Formula & Symmetry & Case & Functional & Remark & Result \\
\hline
1L WS$_2$ contacted by NbC (100) & - & - & ML-r2SCAN+rVV10 with HSE06 band edges & this method failed a lab check & n-type Schottky barrier 0.23 eV \\
PuBr3-type DyCl$_3$ (010)/monoclinic BaTi$_2$O$_5$ (001) stack & - & - & ML-r2SCAN+rVV10 with HSE06 band edges & 4f levels left out & E$_v$(DyCl$_3$) - E$_v$(BaTi$_2$O$_5$) -2.75 eV \\
Sr9Zr3Zn2Se15S2 & C2/c & - & ML-r2SCANh & - & formation energy from the elements -2.00 eV atom⁻¹ \\
Rh$_2$LiCsO$_4$ & Cmcm & - & ML-DFT-r2SCAN & - & average electron effective mass 1.82 m_0 \\
F-43m SiGe(110) on P63/mmc C(0001) & - & - & ML-r2SCAN+rVV10 & this method failed a lab check & work of separation 0.25 J/m² \\
VAu2 & P6/mmm & (10-11) surface & ML-DFT-r2SCAN & - & ΔE_F* (r2SCAN) -1.39 eV \\
amorphous Hf$_{0.75}$Si$_{0.13}$Zr$_{0.06}$Al$_{0.06}$O$_x$ & - & - & ML-r2SCAN with HSE06's shift & a learned potential made the glass; this method failed a lab check & estimated E$_g$ (Tauc) 5.55 eV \\
AgNiCoO4 & Pbcm & - & ML-DFT-r2SCAN & - & estimated E$_g$ 0.43 eV \\
Sn$_3$Ir$_{12}$Ru & P4/mmm & - & ML-DFT-r2SCAN & - & formation energy from the elements -0.01 eV atom⁻¹ \\
Pt$_{21}$Ir$_9$CrZr$_6$Mg$_3$ & P4/mmm & neutral Mg monovacancy, in the magnesium-rich limit & ML-DFT-r2SCAN & - & formation enthalpy 3.23 eV \\
AlHfCN & Pmc21 & - & ML-GW (G0W0 from r2SCAN) & - & estimated E$_g$ 1.60 eV \\
Ga$_2$AgLiS$_4$ & Pc & (001)-oriented surface & ML-DFT-r2SCAN & - & ionisation energy 6.18 eV \\
SnAl$_4$O$_7$ & Pmn2$_1$ & N dopant on an O site, at the allowed chemical potentials that minimize its formation energy & ML-r2SCAN with HSE06 band edges & further charges may be stable & formation energy ΔE$_f$ with the Fermi level at the center of the bandgap 2.40 eV \\
Y$_4$La$_2$O$_9$ & C2 & - & ML-DFT-r2SCAN & - & effective mass of a hole (m*$_h$) 5.5 m_0 \\
OMgCu2P2 & P-3m1 & - & ML-r2SCAN+rVV10 & - & B$_0$ 119 GPa \\
amorphous Sb23Te45S32 & - & - & ML-r2SCAN+rVV10 & a learned potential made the glass & energy of formation ΔE$_f$ -0.03 eV atom⁻¹ \\